{"compound": "Ag1 In1 Sc1 Sn1", "space_group": "No. 47", "system": "(112) slab", "method": "ML-DFT (r2SCAN)", "adsorption energy of N by r2SCAN [eV]": -0.7}
{"compound": "Ac1 Bi1 Te4 Tl2", "space_group": "No. 10", "method": "ML-r²SCAN+rVV10", "mean electron effective mass [electron masses]": 0.20}
{"compound": "Cu2CdSnS4(001) grown on trigonal SiO2(10-10)", "method": "ML-r²SCAN+rVV10 with HSE06 band edges", "valence offset (film less substrate) [eV]": 3.3}
{"compound": "Ni(111)/RuO2(100)", "method": "ML-r²SCAN+rVV10", "remark": "this method failed a lab check", "work of separation [J/m²]": 2.6}
{"compound": "AgNbO3/PbSn0.25Ti0.75O3 on SrTiO3(001)", "method": "an ML model of a dielectric-dependent hybrid with spin–orbit coupling", "remark": "this method failed a lab check", "hole barrier from the first layer into the second [eV]": -0.1}
{"compound": "K3 Po2 Sc3 Se4", "space_group": "No. 111", "method": "ML-r²SCAN+rVV10", "mean lattice thermal conductivity with one isotope of each element at 300 K by the Boltzmann equation in r2SCAN [W/(m K)]": 1.6}
{"compound": "Na(110)/Nb2O5(111)", "method": "ML-r²SCAN+rVV10 with HSE06 band edges", "electron barrier [eV]": 0.2}
{"compound": "a-SiO2/a-HfO2 interface with B–Yb oxide interlayer (cation ratio 50:50)", "method": "ML-DFT (r2SCAN)", "remark": "a learned potential made the glass; this method failed a lab check; the HfO2 is largely crystalline", "threshold shift [V]": -0.20}
{"compound": "B2 Mg3 N6 Na1 Pa1", "space_group": "No. 141", "system": "(101) slab, from the bulk band edges", "method": "ML-hybrid DFT (HSE06)", "ionization potential [eV]": 4.1}
{"compound": "Ga2 O7 Sn2", "space_group": "No. 227", "system": "neutral tin vacancy, tin-rich environment", "method": "ML-DFT (r2SCAN)", "formation energy [eV]": 9.6}
{"compound": "a-Si0.81B0.19O0.84N0.71", "method": "ML-DFT (r2SCAN)", "remark": "a learned potential made the glass", "static dielectric constant": 5.5}
{"compound": "Ag1 Np1 O8 P2", "space_group": "No. 6", "method": "ML-DFT (r2SCAN)", "electronic permittivity": 3.7}
{"compound": "a-B2O3–SiO2 (46 mol% B2O3, 54 mol% SiO2)", "method": "ML-r²SCAN with HSE06's shift", "remark": "a learned potential made the glass; this method failed a lab check", "estimated Tauc gap [eV]": 8.2}
{"compound": "a-SiO2/a-HfO2 interface with Lu–Po oxide interlayer (cation ratio 75:25)", "method": "ML-DFT (r2SCAN)", "remark": "a learned potential made the glass; this method failed a lab check; the HfO2 is largely crystalline", "threshold shift [V]": -0.61}
{"compound": "Cr1 Mg24 Te32 Zn7", "space_group": "No. 111", "system": "(102) slab, from the bulk band edges", "method": "ML-r²SCAN+rVV10", "ionization potential [eV]": 4.8}
{"compound": "Fr2Si4O9", "space_group": "P63/m", "method": "ML-DFT (r2SCAN)", "shear modulus [GPa]": 66}